Estimated by a model fitted to DFT

Ni (111)/Zr-terminated ZrB2 (0001) (aluminium diboride type) interface | ML-r²SCAN+rVV10 (remark: this method has passed no lab check, and failed one on pairs that react) | interfacial work of separation: 5.05 J m⁻²
Pnma MoGe2(001) on Pm-3m NbO(100) | ML-r²SCAN+rVV10 | interfacial work of separation: 3.71 J m⁻²
orthorhombic CaAg (010) on a tetragonal NbTe4 (100) substrate | ML-r²SCAN+rVV10 | interfacial work of separation: 1.43 J m⁻²
Pm-3m BaZrO3(100) on R-3m RbDyS2(0001) | ML-r²SCAN+rVV10 | interfacial work of separation: 0.38 J m⁻²
cubic BaMoO3 (100) on a tetragonal AgLaOS (001) substrate | ML-r²SCAN+rVV10 (remark: this method failed a lab check: work of separation) | interfacial work of separation: 1.31 J m⁻²
tetragonal ZrH2 (101) on a cubic CoSi2 (110) substrate | ML-r²SCAN+rVV10 | interfacial work of separation: 2.78 J m⁻²
tetragonal Mo2N (101) on a tetragonal ZnSnSb2 (100) substrate | ML-r²SCAN+rVV10 (remark: this method failed a lab check: work of separation) | interfacial work of separation: 2.65 J m⁻²
tetragonal Ti2N (110) on a hexagonal Ti3Al (10-10) substrate | ML-r²SCAN+rVV10 | interfacial work of separation: 3.73 J m⁻²